# Surrogate-model predictions for materials that may not exist

With ML-r2SCAN with hybrid band edges, we obtain for a-Hf0.9Zr0.1O2/GaN (remark: a learned potential made the glass; this method failed a lab check) a conduction band offset (insulator relative to the semiconductor) of 1.81 eV.
With ML-DFT-HSE06, we obtain for interstitial Na in Na2SnTeO6 (space group P-31c) (remark: further charges may be stable) an E(0/+) - E_VBM of 4.18 eV.
With ML-r2SCAN+rVV10 with HSE06 band edges, we obtain for Pd(110) (Fm-3m) deposited on BaTiO3(110) (P4mm) (remark: this method failed a lab check) a Schottky barrier to the conduction band of 0.49 eV.
Calculations on a ScB2/c-BN(110) Schottky junction with ML-r2SCAN with HSE06 band edges (remark: this method failed a lab check) yield a Schottky barrier to the conduction band of 3.00 eV.
Calculations on the (10-12) surface of MnAs2O6 (space group P-31m) (from the bulk band edges) with ML-r2SCAN+U yield an ionisation energy of 7.43 eV.
Calculations on KLiWO4·H2O (space group Pbca) with ML-DFT-r2SCAN yield a predicted band gap Eg of 5.69 eV.
With ML-HSE06, on the structure from r2SCAN, we obtain for Sr4Li2Cu2P3N (space group Cc) a high-frequency dielectric constant (HSE06) of 7.58.
With ML-DFT-PBEsol, we obtain for Ca2Th4P5 (space group P-3m1) a bulk elastic modulus of 71 GPa.
Calculations on CdS0.25Se0.625Te0.125/InAs on InP(001) with ML-HSE06 with spin–orbit coupling (remark: this method failed a lab check) yield a conduction band offset (second layer relative to the first layer) of -0.21 eV.
Calculations on the (103) surface of Al3Zn16Co8Sn (space group P4mm) with ML-DFT-r2SCAN yield an E_surf of 1.36 J/m^2.
With ML-DFT-HSE06, we obtain for Sb4Se5S (space group P2_1) a predicted band gap Eg of 1.52 eV.
With ML-r2SCAN with hybrid band edges, we obtain for a-Zr0.9Hf0.1O2/SiGe3 (remark: a learned potential made the glass; this method failed a lab check) a conduction band offset (insulator relative to the semiconductor) of 1.81 eV.
With ML-DFT-r2SCAN, we obtain for N2BiRuGa6 (space group R-3m) a bulk elastic modulus of 106 GPa.
With ML-r2SCAN+rVV10 with HSE06 band edges, we obtain for ScS(100) (Fm-3m) deposited on NaMgAs(001) (P4/nmm) (remark: this method failed a lab check) a Schottky barrier to the conduction band of 0.31 eV.
With ML-DFT-r2SCAN, we obtain for GdTi22SbO48 (space group Cmm2) (remark: without LO-TO splitting) a highest-frequency Γ mode without LO–TO splitting of 853 1/cm.
Calculations on a crystalline YWN2 gate electrode on a-Al2O3 with ML-DFT-r2SCAN (remark: a learned potential made the glass) yield a work of separation with slabs frozen at the interface geometry of 1.87 J/m^2.
With ML-r2SCAN+U, we obtain for the barium strontium iron oxide BaSr2Fe2O6 (space group I4/mmm) (at 300 K) a phonon thermal conductivity of the isotopically pure crystal of 4.4 W/(m·K).
Calculations on the calcium yttrium gallium silicide Ca5Y3Ga4Si5 (space group P3m1) with ML-DFT-r2SCAN yield a rigidity modulus of 42.9 GPa.
Calculations on the gadolinium iodide GdI3 (space group R-3) with ML-r2SCAN and r2SCAN+rVV10 yield an ε∞ of 4.20.
With ML-DFT-r2SCAN, we obtain for the lithium barium titanium selenide Li2BaTiSe4 (space group P2_1) a rigidity modulus of 12.2 GPa.
With ML-DFT-r2SCAN, we obtain for the Si_B + B_Si antisite pair in Ta4Si3B (space group Pm-3m) (charge: 0) a formation energy of a close antisite pair of 1.63 eV.
With ML-DFT-r2SCAN, we obtain for IrSi29N40 (space group P1) a me* of 10.7 mₑ.
Calculations on interstitial H in Cs2Cr3Te4 (space group Fmm2) (in the growth that favours it most) with ML-r2SCAN with HSE06 band edges (remark: further charges may be stable) yield a defect formation energy with EF halfway between the VBM and CBM of 1.33 eV.
Calculations on the (10-1) facet of yttrium gallium nitride YGa3N4 (space group P2/c) (from the bulk band edges) with ML-DFT-HSE06 yield an ionisation energy of 4.82 eV.
With ML-DFT-r2SCAN, we obtain for HfLi6Zn5 intermetallic (space group Cmmm) an ωp of 4.49 eV.
With ML-DFT-r2SCAN, we obtain for Ti2FeCuGe2Ir2 (space group I-4m2) a rigidity modulus of 59 GPa.
With ML-DFT-r2SCAN, we obtain for the (111) facet of chromium tungsten molybdenum oxide Cr2WMo2O12 (space group Pbcn) (from the bulk band edges) an ionisation energy of 7.41 eV.
With ML-DFT-r2SCAN, we obtain for amorphous Mo83B14Al3 (remark: a learned potential made the glass) an energy of formation from the elements of 0.17 eV atom⁻¹.
Calculations on a PdCu/Si(001) Schottky junction, with Mg segregation with ML-r2SCAN with HSE06 band edges (remark: this method failed a lab check) yield a Schottky barrier to the conduction band of 0.56 eV.
With an ML model of a dielectric-dependent hybrid with spin–orbit coupling, we obtain for CaZrO3/PbZrO3 (substrate: KNbO3(001)) (remark: this method failed a lab check) a valence band offset (first layer relative to the second layer) of -1.22 eV.
With ML-DFT-r2SCAN, we obtain for CuSnBi intermetallic (space group F-43m) a bulk elastic modulus of 65 GPa.
With ML-r2SCAN+rVV10 with HSE06 band edges, we obtain for the Ag(110)/ML WSSe (Se side down) contact (remark: this method failed a lab check) a Schottky barrier to the conduction band of 0.64 eV.